According to ML-r²SCAN+rVV10, W(110) bonded to Ga2O3(010) (β-gallia structure) (remark: this method failed a lab check) has a work of separation of 3.05 J/m².

According to ML-r²SCAN+rVV10, Sn(100) bonded to La-terminated La2SiO5(010) (X1 oxyorthosilicate type) (remark: this method failed a lab check) has a work of separation of 0.60 J/m².

At the ML-r²SCAN+rVV10 level, K(110) bonded to Li-terminated LiAlO2(101) (γ-LiAlO2 type) (remark: this method failed a lab check) shows a work of separation of 0.38 J/m².

At the ML-r²SCAN+rVV10 level, NiAl(110) bonded to ZnAl2O4(001) (spinel type) (remark: this method failed a lab check) shows a work of separation of 0.91 J/m².

At the ML-r²SCAN+rVV10 level, CuAu(101) on MgF2(101) (rutile structure) (remark: this method failed a lab check) shows a work of separation of 0.48 J/m².

According to ML-r²SCAN+rVV10, CuZn(110) bonded to In2O3(110) (bixbyite structure) (remark: this method failed a lab check) has a work of separation of 1.52 J/m².

According to ML-r²SCAN+rVV10, AgMg(110) on Ti-ended Ti5Si3(10−11) (Mn5Si3 structure) (remark: this method failed a lab check) has a work of separation of 2.32 J/m².

According to ML-r²SCAN+rVV10, Pb(001) bonded to YF3(010) (β-YF3 type) (remark: this method failed a lab check) has a work of separation of 0.25 J/m².

At the ML-r²SCAN+rVV10 level, AgMg(110) bonded to C(110) (diamond structure) (remark: this method failed a lab check) shows a work of separation of 2.71 J/m².

According to ML-r²SCAN+rVV10, Co(0001) bonded to Mo2C(110) (ζ-Fe2N type) (remark: this method failed a lab check) has a work of separation of 4.07 J/m².

At the ML-r²SCAN+rVV10 level, Tl(0001) bonded to NbB(010) (CrB type) (remark: this method failed a lab check) shows a work of separation of 2.22 J/m².

According to ML-r²SCAN+rVV10, W(110) bonded to SiC(110) (zinc blende structure) (remark: this method failed a lab check) has a work of separation of 4.24 J/m².

According to ML-r²SCAN+rVV10, Ca(001) bonded to YB-terminated YB2(11−21) (aluminium diboride type) (remark: this method failed a lab check) has a work of separation of 1.68 J/m².

At the ML-r²SCAN+rVV10 level, Re(0001) bonded to SrF2(111) (fluorite type) (remark: this method failed a lab check) shows a work of separation of 0.55 J/m².

According to ML-r²SCAN+rVV10, AgMg(110) bonded to TaN(11−20) (ε-TaN structure) (remark: this method failed a lab check) has a work of separation of 1.57 J/m².

At the ML-r²SCAN+rVV10 level, CuZn(110) bonded to NbN(110) (rock salt type) (remark: this method failed a lab check) shows a work of separation of 2.73 J/m².